Crystal; Space group; Theory; Remark; Predicted band gap volume deformation potential [eV]
SrSm2S2F4; I4/mmm; ML-r2SCAN+rVV10; 4f levels left out; 1.74
Cs9In4Si3Sb6P4; P21/c; ML-r2SCAN; -; -0.85